Neural-network predictions:

At the ML-r²SCAN level, a Ta3V/a-HfO2 stack (remark: a learned potential made the glass; this method failed a lab check) shows a Φm,eff of 3.74 eV. At the ML-r²SCAN+rVV10 level, BeMg2Se3 [P1] shows a shear modulus μ of 24.2 GPa.